Estimated by a model fitted to DFT

With ML-r²SCAN+rVV10, we obtain for tetragonal Rb2CaH4(001) with a rhombohedral Ga3PO7(11-20) overlayer a work per unit area to separate the interface into two free surfaces of 1.4 J/m^2. With ML-r²SCAN+rVV10, we obtain for I-42d AgGaSe2(101) on F-43m AlSb(110) a work per unit area to separate the interface into two free surfaces of 0.7 J/m^2. Calculations on hexagonal Sr(10-11) with a cubic RuAl(110) overlayer with ML-r²SCAN+rVV10 yield a work per unit area to separate the interface into two free surfaces of 2.2 J/m^2. With ML-r²SCAN+rVV10, we obtain for Pnma SrNbO3(100) on P-4m2 InGaAs2(112) [zincblende (110)] (remark: this method failed a lab check: work of separation) a work per unit area to separate the interface into two free surfaces of 1.4 J/m^2. With ML-r²SCAN+rVV10, we obtain for bcc Ra(110) with a hexagonal MnBi(10-10) overlayer a work per unit area to separate the interface into two free surfaces of 1.2 J/m^2. With ML-r²SCAN+rVV10, we obtain for P4/nmm BiOBr(001) on F-43m CdTe(110) a work per unit area to separate the interface into two free surfaces of 0.2 J/m^2. With ML-r²SCAN+rVV10, we obtain for monoclinic YTaO4(001) with a TaN(10-11) (P-62m) overlayer (remark: this method failed a lab check: work of separation) a work per unit area to separate the interface into two free surfaces of 1.9 J/m^2. With ML-r²SCAN+rVV10, we obtain for P63/mmc ScTe(10-13) on Im-3m Mo(110) a work per unit area to separate the interface into two free surfaces of 2.7 J/m^2. Calculations on TiSi2(010) (C54 type) covered by Ba(110) with ML-r²SCAN+rVV10 (remark: this method has passed no lab check, and failed one on pairs that react) yield a reversible work per unit area to separate the interface into two free surfaces of 2 J/m^2. With ML-r²SCAN+rVV10, we obtain for scheelite-type LiYF4(101) covered by Al3Sc(111) (remark: this method failed a lab check: a work of adhesion's change between two substrates) a reversible work per unit area to separate the interface into two free surfaces of 0.5 J/m^2. With ML-r²SCAN+rVV10, we obtain for cubic ZrB12(100) with a trigonal Ta2C(0001) overlayer a work per unit area to separate the interface into two free surfaces of 4.9 J/m^2. Calculations on chalcopyrite CuAlTe2(001) with a rock-salt LiF(100) overlayer with ML-r²SCAN+rVV10 yield a work per unit area to separate the interface into two free surfaces of 0.1 J/m^2. With ML-r²SCAN+rVV10, we obtain for tetragonal GeO2(110) with an orthorhombic CuTe(001) overlayer (remark: this method failed a lab check: work of separation) a work per unit area to separate the interface into two free surfaces of 0.3 J/m^2. Calculations on bcc Mo(111) with a tetragonal W2B(001) overlayer with ML-r²SCAN+rVV10 yield a work per unit area to separate the interface into two free surfaces of 5.5 J/m^2. Calculations on bcc Nb(100) with a trigonal NiTe2(0001) overlayer with ML-r²SCAN+rVV10 yield a work per unit area to separate the interface into two free surfaces of 2.8 J/m^2. Calculations on body-centered tetragonal In(101) with a CrB-type TaB(001) overlayer with ML-r²SCAN+rVV10 yield a work per unit area to separate the interface into two free surfaces of 2.6 J/m^2.